Calculated results with some random noise added

formula; case; method; pair binding energy for neutral defects (isolated defects minus complex) [eV]
monoclinic hafnium(IV) oxide; titanium replacing hafnium adjacent to indium replacing hafnium (TiHf–InHf); approximate hybrid DFT (HSE06); 0.01